None of the values below was calculated or measured; each is a machine-learned estimate of what the named method would yield. Some random noise has been added.

The surrogate r2SCAN meta-GGA number for the bulk-to-interface segregation energy of the Ag_i defect in the interfacial region of W₅Si₃/Si(111) (remark: an idealized interface) is -2.3 eV.
Method: surrogate HSE06 hybrid DFT; property: defect-defect binding energy; structure: the Cu adatom immediately neighbouring an extra Li atom on the monolayer in single-layer WSe₂ (remark: all defects neutral); value: 1.0 eV.
According to surrogate HSE06 hybrid DFT, the pair binding energy for neutral defects (positive means attraction) for the vacancy-Ni pair (V_Be–Ni_i) in wurtzite BeO equals 10.82 eV.
Turning to the interface between Bi(0001) and N-terminated TaN(10-12) (tungsten carbide type) containing 6.8e14 atoms/cm² of B (remark: this method has passed no lab check, and failed one on pairs that react), the surrogate r2SCAN+rVV10 relaxed work of adhesion amounts to 0.2 J m⁻².
Density functional theory with surrogate r2SCAN meta-GGA puts the relaxed work of separation (cost per unit area of detaching the film, with the impurity on the more favourable face) for the Pt(111)/rhombohedral trifluoride-structured AlF₃(01-12) boundary decorated with 2.1 atoms/nm² of P (remark: not checked against measurements) at 0.0 J m⁻².
For reference, the surrogate r2SCAN+rVV10 relaxed film-substrate work of separation for Ag(111) on orthorhombic perovskite-structured LaGaO₃(010) with Mg impurities at 1.4e15 cm⁻² where the two meet (remark: this method failed a lab check: a work of adhesion's change between two substrates) is about 1.84 J m⁻².
If surrogate r2SCAN meta-GGA is used for a layer of CuAu(101) on a substrate of Ti-terminated aluminium diboride-structured TiB₂(0001) with 9.5e14 atoms/cm² of Mn sandwiched between them (remark: not checked against measurements), the resulting work of separation after relaxation is 3.3 J m⁻².
